crystal; space group; case; method; surface formation energy [J m⁻²]
(101)-oriented SrLa₃O₄C₃ surface; Amm2; -; ML-r²SCAN; 0.8
(001)-oriented GaAuS₃ surface; Pnma; -; ML-r²SCAN+rVV10; 0.2
(202̄1)-oriented AgZnAlO₃ surface; P3; -; ML-r²SCAN; 1.1
(120)-oriented Fe₂MgGeS₄ surface; Pmn2₁; -; ML-r²SCAN; 0.4
La3YSb4; Cmmm; (221) surface; ML-r²SCAN+rVV10; 0.7
Zn2Ti; Fd-3m; (110) surface; ML-r²SCAN; 1.7
Sn2CuGaTe4; I-42m; (100) surface; ML-r²SCAN+rVV10; 0.3
(0001)-oriented Ti₄Tc₃Os₃W₂ surface; R3; -; ML-r²SCAN; 3.2